# Properties predicted by machine learning for materials that may not exist (not first-principles results)

Q: What does ML-DFT-r2SCAN give for Y₃Zr₂InSn₂ (Cmcm)?
A: The G-modulus is 43 GPa.

Q: What does ML-HSE06 on a learned potential's paths give for Eu migration by the interstitial mechanism in Eu4OCl6 (P63mc) (charge: 2, path: the easiest)?
A: The migration energy barrier is 1.9 eV.

Task: estimate the ML-DFT-HSE06 result for amorphous Ge24Si26As15Te35 (remark: a learned potential made the glass).
Answer: estimated band gap excluding tail states 1.5 eV

Task: estimate the ML-r2SCAN+rVV10 result for BL CaAu₂C₂H₁₀ (remark: this method failed a lab check).
Answer: work of separation 0.30 J/m^2

Task: estimate the ML-RPBE result for the (100) surface of CuNi4P2 (P42/mnm).
Answer: nitrogen adsorption energy calculated with the RPBE functional 0.6 eV

Q: What does ML-r2SCAN+rVV10 give for a-WSi (atomic ratio W:Si = 10:90) (remark: a learned potential made the glass)?
A: The per-atom formation energy is 0.3 eV/atom.

Q: What does ML-r2SCAN+rVV10 with HSE06 band edges give for hexagonal YCuO₂ (112̄2) covered by cubic V₃Sn (111) (remark: this method failed a lab check)?
A: The Schottky barrier height for electrons is 1.6 eV.

Q: What does ML-r2SCAN+U give for Sr20Ca2Mn3Pd5O40 (Cmmm)?
A: The G-modulus is 58 GPa.

Task: estimate the ML-DFT-r2SCAN result for YIr on InP(110).
Answer: interfacial energy per unit area (γ_int) -0.5 J/m^2

Task: estimate the ML model of a learned potential result for a-Ge–As–Se (48 at.% Ge, 12 at.% As and 40 at.% Se).
Answer: density (d) 4.7 g cm⁻³

Q: What does ML-r2SCAN+rVV10 give for a-SiAlPOx (Si:Al:P = 56:31:13) (remark: a learned potential made the glass)?
A: The elastic modulus (E) is 72 GPa.

Q: What does ML-DFT-r2SCAN give for a-SiAlTaOx (Si:Al:Ta = 85:12:3) (remark: a learned potential made the glass)?
A: The ΔE_form is -2.9 eV/atom.

Task: estimate the ML-r2SCAN+rVV10 result for monolayer h-BN on ZrC(100).
Answer: Wad (unrelaxed) 0.4 J/m^2

Q: What does ML-DFT-r2SCAN give for Al at infinite dilution in hafnium (P6₃/mmc)?
A: The E_sol relative to the pure solute element is -0.6 eV.

Task: estimate the ML-r2SCAN+rVV10 with HSE06 band edges result for Pt₃Sn (111) on top of rock salt-type NaCl (001).
Answer: Schottky barrier height for electrons 3.6 eV

Q: What does ML-r2SCAN+rVV10 give for Na₂TlGaTe₄ (Cmcm)?
A: The effective mass of a hole (m*h) is 0.7 mₑ.